Approximate values from a learned model for materials that may not exist (not simulated directly).

[ML-r2SCAN] Co1 Ga1 Rh2 (space group #225): formation energy from the elements = -0.4 eV atom⁻¹
[ML-r2SCAN+rVV10] (010)-oriented Al1 C1 F1 O3 surface (space group #38): ionization potential (IP) = 8.4 eV
[ML-r2SCAN] A15 wolfram, La as a dilute alloying solute: impurity solution energy relative to its pure element = 5.2 eV
[ML-r2SCAN] non-crystalline 55.8HfO2–16.3La2O3–27.9TiO2 (mol%) (remark: a learned potential made the glass): ε_s = 22
[ML-r2SCAN+rVV10] CaZnSe2 (space group R3m), Ca and Zn on each other's sites, charge: 0: total energy change on exchanging the positions of two nearby atoms = 0.4 eV
[ML-r2SCAN+rVV10] La2ThCoAg3Bi4Pt (space group P-4m2): predicted E_g = 0.0 eV
[ML-r2SCAN with HSE06 band edges] lithium lanthanum double tungstate (space group #2), O self-interstitial (Oᵢ), under the most favorable growth conditions for the defect (remark: further charges may be stable): formation energy with the Fermi level at midgap = 2.2 eV
[ML-r2SCAN] Ti₃Mn/a-HfO₂ stack (remark: a learned potential made the glass; this method failed a lab check): EWF = 3.5 eV
[ML-r2SCAN+rVV10 with HSE06 band edges] β′-TaRu(101)/monoclinic zinc pyrovanadate (021) interface (remark: this method failed a lab check): Schottky barrier to the conduction band = 0.3 eV
[ML-r2SCAN+rVV10] a-SiAlBON (27.4 at.% Si, 5.6 at.% Al, 4.1 at.% B, 50.4 at.% O and 12.6 at.% N) (remark: a learned potential made the glass): formation energy = -2.5 eV atom⁻¹
[ML-r2SCAN] (001)-oriented N3 Ni1 Ta1 surface (space group #74): specific surface energy = 0.9 J/m2
[ML-r2SCAN+rVV10 with HSE06 band edges] Al2 As4 Ba2 Ca1 (space group #12), Al vacancy (V(Al)) (remark: further charges may be stable): transition level ε(−1/0) measured from the VBM = 0.1 eV